Estimated by a model fitted to DFT

{"compound": "rutile germanium oxide", "space_group": "#136", "system": "complex of Ge-site Mo and Ge-site Ga", "method": "ML-hybrid DFT (HSE06)", "remark": "shallow levels aren't counted", "transition level above valence band (0/-1) [eV]": 3.45}
{"compound": "zircon (ZrSiO4)", "system": "complex of Zr-site La and O-site F", "method": "ML-estimated hybrid DFT (HSE06)", "remark": "shallow levels aren't counted", "transition level above valence band (0/-2) [eV]": 5.71}
{"compound": "3C-carborundum", "space_group": "#216", "system": "complex of Si-site Sn and C-site F", "method": "surrogate hybrid DFT (HSE06)", "remark": "shallow levels aren't counted", "transition level above valence band (+3/+1) [eV]": 0.73}
{"compound": "corundum (aluminium oxide)", "system": "complex of interstitial O and O-site Cl", "method": "surrogate hybrid DFT (HSE06)", "remark": "shallow levels aren't counted", "transition level above valence band (+3/+2) [eV]": 0.15}
{"compound": "alpha-quartz silicon(IV) oxide", "system": "complex of antisite O on the Si sublattice and Si-site Lu", "method": "ML-predicted hybrid DFT (HSE06)", "remark": "shallow levels aren't counted", "transition level above valence band (+2/+1) [eV]": 0.24}
{"compound": "hexagonal lanthanum(III) oxide", "space_group": "#164", "system": "complex of a vacancy on the O sublattice and La-site Na", "method": "estimated hybrid DFT (HSE06)", "remark": "shallow levels aren't counted", "transition level above valence band (-2/-4) [eV]": 5.25}
{"compound": "monoclinic ZrO2", "space_group": "P21/c", "system": "Y on Zr's site next to interstitial Be", "method": "ML-predicted hybrid DFT (HSE06)", "remark": "shallow levels aren't counted", "transition level above valence band (+2/+1) [eV]": 0.17}
{"compound": "AlN (aluminium nitride)", "system": "complex of Al-site Ti and Al-site La", "method": "estimated hybrid DFT (HSE06)", "remark": "shallow levels aren't counted", "transition level above valence band (+2/+1) [eV]": 0.09}
{"compound": "monoclinic hafnium dioxide", "system": "complex of interstitial O and interstitial Hf", "method": "estimated hybrid DFT (HSE06)", "remark": "shallow levels aren't counted", "transition level above valence band (+2/+1) [eV]": 4.03}
{"compound": "bromellite (beryllium monoxide)", "system": "complex of a vacancy on the O sublattice and Be-site W", "method": "ML-predicted hybrid DFT (HSE06)", "remark": "shallow levels aren't counted", "transition level above valence band (-2/-3) [eV]": 8.39}
{"compound": "bixbyite In2O3", "space_group": "Ia-3", "system": "Ag on In's site next to interstitial Li", "method": "ML-hybrid DFT (HSE06)", "remark": "shallow levels aren't counted", "transition level above valence band (+2/+1) [eV]": 0.14}
{"compound": "c-boron nitride", "system": "complex of N-site S and N-site Cl", "method": "ML-hybrid DFT (HSE06)", "remark": "shallow levels aren't counted", "transition level above valence band (+1/0) [eV]": 5.74}
{"compound": "zincblende Si0.5Ge0.5", "space_group": "#216", "system": "complex of the Fe interstitial and Ge-site B, ordered alloy", "method": "surrogate hybrid DFT (HSE06)", "remark": "shallow levels aren't counted", "transition level above valence band (0/-1) [eV]": 0.92}
{"compound": "rhombohedral LaAlO3", "space_group": "R-3c", "system": "Hf on Al's site next to In on La's site", "method": "ML-hybrid DFT (HSE06)", "remark": "shallow levels aren't counted", "transition level above valence band (+1/-1) [eV]": 5.3}
{"compound": "C (carbon)", "space_group": "#227", "system": "complex of the H interstitial and a vanadium substitutional", "method": "ML-estimated hybrid DFT (HSE06)", "remark": "shallow levels aren't counted", "transition level above valence band (+1/0) [eV]": 1.42}
{"compound": "Si2N2O (disilicon dinitride oxide)", "space_group": "#36", "system": "complex of Si-site W and N-site C", "method": "surrogate hybrid DFT (HSE06)", "remark": "shallow levels aren't counted", "transition level above valence band (+2/+1) [eV]": 0.34}
{"compound": "InP (indium monophosphide)", "system": "complex of the vanadium interstitial and In-site Zn", "method": "estimated hybrid DFT (HSE06)", "remark": "shallow levels aren't counted", "transition level above valence band (+1/0) [eV]": 1.05}
{"compound": "Si (elemental silicon)", "system": "complex of the Mn interstitial and a monovacancy", "method": "estimated hybrid DFT (HSE06)", "remark": "shallow levels aren't counted", "transition level above valence band (+1/0) [eV]": 0.36}
{"compound": "cubic scandium(III) oxide", "system": "complex of interstitial O and Sc-site Li", "method": "ML-predicted hybrid DFT (HSE06)", "remark": "shallow levels aren't counted", "transition level above valence band (+1/0) [eV]": 0.78}
{"compound": "GaN (gallium mononitride)", "system": "complex of Ga-site Zr and N-site O", "method": "estimated hybrid DFT (HSE06)", "remark": "shallow levels aren't counted", "transition level above valence band (+2/0) [eV]": 3.03}
{"compound": "β-Ga2O3", "space_group": "C2/m", "system": "B on Ga's site next to N on O's site", "method": "ML-predicted hybrid DFT (HSE06)", "remark": "shallow levels aren't counted", "transition level above valence band (0/-1) [eV]": 2.65}
{"compound": "rutile tin(IV) oxide", "system": "complex of Sn-site Si and Sn-site Sc", "method": "ML-hybrid DFT (HSE06)", "remark": "shallow levels aren't counted", "transition level above valence band (+1/0) [eV]": 0.6}
{"compound": "cubic boron monoarsenide", "system": "complex of the Ni interstitial and B-site Na", "method": "ML-hybrid DFT (HSE06)", "remark": "shallow levels aren't counted", "transition level above valence band (+1/0) [eV]": 0.12}
{"compound": "2H-tungsten(IV) selenide", "system": "complex of W-site P and Se-site P", "method": "ML-hybrid DFT (HSE06)", "remark": "shallow levels aren't counted", "transition level above valence band (-1/-2) [eV]": 0.87}
{"compound": "HfSiO4", "space_group": "I41/amd", "system": "Na on Si's site next to interstitial Fe", "method": "ML-predicted hybrid DFT (HSE06)", "remark": "shallow levels aren't counted", "transition level above valence band (-1/-2) [eV]": 4.17}
{"compound": "ordered Hf0.5Zr0.5O2", "space_group": "#7", "system": "complex of a vacancy on the Zr sublattice and Hf-site P, ordered alloy", "method": "estimated hybrid DFT (HSE06)", "remark": "shallow levels aren't counted", "transition level above valence band (+1/0) [eV]": 1.34}